Crystal & Symmetry & System & Functional & Remark & Result \\
\hline
interface between Ni3Ru and a-Al2O3, with 2 O/nm² at the interface & - & - & ML-DFT (r2SCAN) & a learned potential made the glass; this method failed a lab check & gate electrode EWF 4.89 eV \\
CoAsTe & P213, cubic & - & ML-DFT (r2SCAN) & - & CBM effective mass 2.07 m0 \\
intermetallic Y2RuPdAl4 & Amm2, orthorhombic & - & ML-DFT (r2SCAN) & - & bulk modulus B_0 95 GPa \\
amorphous As9Si11Te80 & - & - & an ML model of a learned potential & - & ρ 5.25 g/cm3 \\
BaSb4P4OsPd2 & P21/c, monoclinic & neutral Ba vacancy, Ba-rich & ML-DFT (r2SCAN) & - & energy of formation 4.58 eV \\
barium yttrium scandium telluride Ba3Y2ScTe6 & C2/m, monoclinic & - & ML-DFT (r2SCAN) & - & estimated energy band gap 0.00 eV \\
a-Si–Nb–O–N (18.2 at.% Si, 15.5 at.% Nb, 48.4 at.% O and 17.9 at.% N) & - & - & ML-r2SCAN+rVV10 & a learned potential made the glass & ρ 3.67 g/cm3 \\
rhombohedral BaTiO3(11-20) with a BaS3(001) overlayer & - & - & ML-r2SCAN+rVV10 & this method failed a lab check & ideal work of separation (W_sep) 0.75 J/m2 \\